Estimated by a model fitted to DFT

According to ML-estimated HSE06, a Sr atom occupying a Zr site paired with a V_O vacancy in HfZrO4 in Pc (an ordered alloy) has a binding energy for all-neutral constituents of 6.93 eV.
At the ML-estimated HSE06 level, substitutional Sn on the Ti site and S substituting for O side by side in anatase (TiO2) (remark: shallow levels aren't counted) shows a transition level for +8/+6 relative to the VBM of 1.09 eV.
At the ML-r2SCAN level, C on O moving with a neighbouring V_O carrying total charge 0 in Y3Al5O12 in Ia-3d (garnet) shows an energy barrier for diffusion (excluding formation) of 1.85 eV.
According to surrogate HSE06, a complex of a Ca_Si substitution and substitutional Nb on the Si sublattice in α-quartz SiO2 (remark: shallow levels aren't counted) has a thermodynamic -1/-2 level above the valence band of 6.44 eV.